Machine-learning estimates:

Calculations on triclinic C₁₂H₉NO₄Cr₂ in P1̄ with ML-r2SCAN+rVV10 shifted to the HSE06 gap yield an onset of direct absorption at 1 per μm of 3.51 eV.
With ML-r²SCAN, we obtain for tetragonal LaSH (001) in P4/nmm a predicted gap at face of 1.79 eV.
Calculations on Baᵢ in orthorhombic AcFeO₃ in Pnma with ML-r2SCAN, against HSE06's band edges yield a defect's deepest level, from the nearer band edge of 1.10 eV.
With ML-r²SCAN, we obtain for orthorhombic CoNi₃ in Pmmn a cohesive energy of 4.67 eV/atom.
With ML-r²SCAN, we obtain for La2RhCu3Sn4 in P-4m2 a reflectance (550 nm) of 52.5 %.
Calculations on N_O in monoclinic LiCuCO₃ in P2₁/c with ML-r2SCAN with HSE06 band edges (remark: further charges may be stable) yield a transition level below conduction band (0/-1) of 2.42 eV.
With ML-r2SCAN + spin-orbit coupling, we obtain for monoclinic FeAs₂ in C2 a valence spin splitting of 11.85 meV.
Calculations on cubic BeMn₃S₄ in P4̄3m with ML-r²SCAN yield a Debye temperature of 351 K.
Calculations on tetragonal LaZrIn₂ in P4/mmm with ML-r²SCAN yield a resistivity times mean free path along best axis of 13.6 ×10⁻¹⁶ Ω m².
With ML-r2SCAN+rVV10 and r2SCAN, we obtain for trigonal W₃MoSe₆S₂ in P3m1 a largest longitudinal g of 3 mV m/N.
With ML-r²SCAN, we obtain for Sb3PtGe2O11 in Pnnn a cohesive energy of 4.47 eV/atom.
With ML-r2SCAN with HSE06 band edges, we obtain for La_Hg in tetragonal Cu₂HgPS₄ in I4̄2m (at the allowed chemical potentials that minimize its formation energy) (remark: further charges may be stable) a formation energy with Fermi level at valence band top (charge 0) of 2.23 eV.